CoSn₂(110) on CaPtO₃(110) / ML-r2SCAN+rVV10 with HSE06 band edges (remark: this method failed a lab check) / n-SBH: 2.05 eV
InGaAs₂(001) covered by YAs / ML-r2SCAN with HSE06 band edges (remark: this method failed a lab check) / n-SBH: 0.09 eV